Values estimated by a neural network for known or invented materials (not first-principles results):

We ran ML-r²SCAN on NaLaCrMoO$_8$ in I$\bar{4}$ and found that its hole mass (in the ab plane) is 3.10 m_e.

We ran ML-r²SCAN on W$_3$Cr$_4$Rh in P4/mmm and found that its interband ε2 (3 eV) is 24.3.